| formula | theory | remark | n-type barrier height [eV] |
|---|---|---|---|
| Fm-3m Al(110) on C2/m MnPS3(001) | ML-r2SCAN+rVV10 with HSE06 band edges | this method failed a lab check | 0.58 |
| I4_1/amd YSi2 (001) contact to Fd-3m Ge (111) | ML-r2SCAN+rVV10 with HSE06 band edges | this method failed a lab check | 0.52 |